Estimates, from a fitted model

For each compound: ML-estimated shear modulus [GPa]; ML-estimated thermal conductivity k [W/(cm K)]; ML-estimated enthalpy of formation from the elements [eV per atom]
Te3Sb1.71Bi0.29 | 19 0.0117 -0.13
ErGe2B2 | 68 0.263 -0.47
Ni1 O4 P2 | 34 0.0453 -1.89
KAlGe3O8 | 35 0.0262 -2.32
tin nickel antimonide (SnNi₄Sb₁₁) | 41 0.184 -0.19
KCaF₃ (potassium calcium trifluoride) | 28 0.0444 -3.74
SiS₀.₅O₁.₅ | 29 0.067 -2.57
LiTbNi | 17 0.188 -0.23
Mg₁.₈₆Zn₀.₁₄Si₀.₄₄Sn₀.₅₅Bi₀.₀₁ | 37 0.0242 -0.25
V0.3Zn2P0.7N3 | 80 0.066 -0.61
cobalt oxide (Co₂O) | 45 0.186 -0.69
Ba₁.₈Sr₀.₂CuCrO₆ | 34 0.0147 -2.29
Mo5 N2 P1 | 130 0.160 -0.41
Ti₀.₉₈Nb₀.₀₂ intermetallic | 46 0.196 -0.02
Zn₀.₆S₀.₅₅Ga₀.₄P₀.₄₅ | 41 0.092 -0.78
MgC₀.₁₄B₁.₈₆ | 120 0.57 -0.24
Y6TeO12 | 79 0.0337 -3.48
calcium magnesium oxide (Ca₀.₄Mg₀.₆O) | 100 0.124 -3.17
Al1 Ge2 Na1 O6 | 67 0.054 -2.42
CaSc₂ intermetallic (#194) | 20 0.234 -0.04
Ti₃Si₀.₇₉Ge₀.₂₁C₂ | 140 0.352 -0.90
Cu₀.₇Ni₀.₃ intermetallic | 58 1.79 -0.01
gadolinium iron germanide (GdFeGe) | 49 0.064 -0.59
SnAsSe | 21 0.0151 -0.26